Machine-learning estimates, not calculations

When I4/mcm Mo5Si3(110) on Cmcm FeAl6(111) is calculated with ML-r²SCAN+rVV10, the separation work is 3.39 J/m2.

When Rh(100) [Fm-3m] deposited on YB12(100) [Fm-3m] is calculated with ML-r²SCAN+rVV10, the separation work is 5.85 J/m2.

We ran ML-r²SCAN+rVV10 on Cmcm NbB(010) on Fd-3m YRh2(110) and found that its separation work is 4.56 J/m2.

We ran ML-r²SCAN+rVV10 on Mg(0001) [P63/mmc] deposited on Sn(100) [I41/amd] and found that its separation work is 1.2 J/m2.

When HfTe5(010) [Cmcm] deposited on Sc5Ge3(0001) [P63/mcm] is calculated with ML-r²SCAN+rVV10, the separation work is 1.86 J/m2.

We ran ML-r²SCAN+rVV10 on P4/nmm InBi(102) on P63/mmc Zr3Al3C5(0001) and found that its separation work is 1.34 J/m2.

When I4/m Ga2Te5(100) on P63/mmc InSe(0001) is calculated with ML-r²SCAN+rVV10, the separation work is 0.19 J/m2.

We ran ML-r²SCAN+rVV10 on Ti3Se4(10-10) [P63/m] deposited on Rh2S3(001) [Pbcn] (remark: this method failed a lab check: work of separation) and found that its separation work is 1.84 J/m2.

When Pd(100) [Fm-3m] deposited on CaZrO3(001) [Pnma] is calculated with ML-r²SCAN+rVV10 (remark: this method failed a lab check: work of separation), the separation work is 1.53 J/m2.

We ran ML-r²SCAN+rVV10 on Ru(10-11) [P63/mmc] deposited on Zr(0001) [P63/mmc] and found that its separation work is 5.58 J/m2.

We ran ML-r²SCAN+rVV10 on Ti4O5(101) [I4/m] deposited on Co(10-10) [P63/mmc] and found that its separation work is 4.18 J/m2.

We ran ML-r²SCAN+rVV10 on PaN(100) [Fm-3m] deposited on SrSiO3(100) [C2/c] (remark: this method failed a lab check: work of separation) and found that its separation work is 1.02 J/m2.

When P-6m2 TaN(10-10) on F-43m CuI(111)A is calculated with ML-r²SCAN+rVV10 (remark: this method failed a lab check: work of separation), the separation work is 0.5 J/m2.

We ran ML-r²SCAN+rVV10 on Po(100) [Pm-3m] deposited on MgGeO3(110) [C2/c] (remark: this method failed a lab check: work of separation) and found that its separation work is 0.4 J/m2.

We ran ML-r²SCAN+rVV10 on Hf5Te4(110) [I4/m] deposited on NaCl(100) [Fm-3m] (remark: this method failed a lab check: work of separation) and found that its separation work is 0.41 J/m2.

When Mo(100) [Im-3m] deposited on Pd3B(110) [Pnma] is calculated with ML-r²SCAN+rVV10, the separation work is 4.06 J/m2.

We ran ML-r²SCAN+rVV10 on TaB2(10-12) [P6/mmm] deposited on RuSb2(010) [Pnnm] (remark: this method failed a lab check: work of separation) and found that its separation work is 2.34 J/m2.

We ran ML-r²SCAN+rVV10 on W(110) [Im-3m] deposited on Ta5N6(0001) [P63/mcm] and found that its separation work is 2.96 J/m2.

When TlI(111) [Cmcm] deposited on TmN(100) [Fm-3m] is calculated with ML-r²SCAN+rVV10, the separation work is 0.49 J/m2.

When a film of Fe(110) on Sr2TiO4(001) is calculated with ML-r²SCAN+rVV10 (remark: this method failed a lab check: a work of adhesion's change between two substrates), the ideal work of separation (W_sep) is 1.12 J/m2.

When VRh3(100) [Pm-3m] deposited on SrMoO4(001) [I41/a] is calculated with ML-r²SCAN+rVV10 (remark: this method failed a lab check: work of separation), the separation work is 1.91 J/m2.

We ran ML-r²SCAN+rVV10 on TaSi2(10-10) [P6422] deposited on Ag3PS4(100) [Pmn21] (remark: this method failed a lab check: work of separation) and found that its separation work is 1.65 J/m2.

When Pd(100) [Fm-3m] deposited on ZrH2(101) [I4/mmm] is calculated with ML-r²SCAN+rVV10, the separation work is 3.77 J/m2.

When TiB2(0001) [P6/mmm] deposited on BiOF(001) [P4/nmm] is calculated with ML-r²SCAN+rVV10 (remark: this method failed a lab check: work of separation), the separation work is 2.64 J/m2.